Estimated by a model fitted to DFT

{"formula": "Al(001) on Ta3N5(110) (pseudobrookite structure)", "xc": "ML-estimated r2SCAN+rVV10", "remark": "this method failed its lab check", "interfacial work of separation [J/m^2]": 1.38}
{"formula": "film of Ti(0001) (P6_3/mmc) on AlPO4(0001) (P3_121)", "xc": "ML-estimated r2SCAN+rVV10", "remark": "this method failed a lab check: work of separation", "interfacial work of separation [J/m^2]": 2.44}
{"formula": "film of PdSb2(110) (Pa-3) on NiSi2(110) (Fm-3m)", "xc": "ML-estimated r2SCAN+rVV10", "interfacial work of separation [J/m^2]": 1.9}
{"formula": "film of Bi(0001) (R-3m) on Cs2HgO2(101) (I4/mmm)", "xc": "ML-estimated r2SCAN+rVV10", "remark": "this method failed a lab check: work of separation", "interfacial work of separation [J/m^2]": 0.22}
{"formula": "Pm-3m LaCd(111) on Pnnm CrB4(001)", "xc": "ML-estimated r2SCAN+rVV10", "interfacial work of separation [J/m^2]": 3}
{"formula": "film of Mo5Ge3(110) (I4/mcm) on Hf5Ge3(10-10) (P6_3/mcm)", "xc": "ML-estimated r2SCAN+rVV10", "interfacial work of separation [J/m^2]": 3.9}
{"formula": "film of NaInS2(10-14) (R-3m) on RbBr(100) (Fm-3m)", "xc": "ML-estimated r2SCAN+rVV10", "interfacial work of separation [J/m^2]": 0.28}
{"formula": "film of Al(100) (Fm-3m) on Fe3Al(110) (Fm-3m)", "xc": "ML-estimated r2SCAN+rVV10", "interfacial work of separation [J/m^2]": 3.49}